Predictions of a model fitted to DFT

[ML-HSE06 hybrid DFT] CH4N8O4 in Pc: estimated band gap = 4.2 eV
[ML-HSE06 hybrid DFT] C2H7O8PSr in P21/c: estimated band gap = 6.9 eV
[ML-HSE06 hybrid DFT] Zr2N2Te in P-3m1: estimated band gap = 0.1 eV
[ML-HSE06 hybrid DFT] CdGa4As4Te in R3m: estimated band gap = 0.7 eV
[ML-HSE06 hybrid DFT] Tl2GaCl9 in C2221: estimated band gap = 2.4 eV
[ML-HSE06 hybrid DFT] H16C13INO3 in Pbcm: estimated band gap = 3.9 eV
[an ML model of an optimally tuned hybrid with spin-orbit coupling] CsNa2Nd2HfF13 in Cmce (remark: 4f levels left out): estimated band gap = 11.2 eV
[ML-HSE06 hybrid DFT] Li6MgO4 in Pmmn: estimated band gap = 6.4 eV